| Crystal | Symmetry | Case | Theory | Ionization potential [eV] |
|---|---|---|---|---|
| (1 1 0) Sc2VCsO6 surface | Pmn2_1, #31 | from the bulk band edges | ML-r²SCAN | 5.63 |
| (1 0 0) Cu2K2Si8O19 surface | C2, #5 | from the bulk band edges | ML-HSE | 7.27 |
| (0 1 0) CrO3 surface | P2_1/c, #14 | from the bulk band edges | ML-r²SCAN | 8.82 |
| (2 1 1) Al3Na3Cl4F8 surface | Im-3m, #229 | from the bulk band edges | ML-HSE | 9.15 |
| (0 1 0) BSbSe4 surface | I222, #23 | from the bulk band edges | ML-HSE | 5.94 |
| (1 1 0) NaCsS surface | Immm, #71 | from the bulk band edges | ML-HSE | 3.76 |
| (0 1 0) W2AgO2F9 surface | P2/c, #13 | from the bulk band edges | ML-r²SCAN | 7.94 |
| (20-21) hexagonal antiperovskite BiBa3N surface | - | from the bulk band edges | ML-HSE | 2.81 |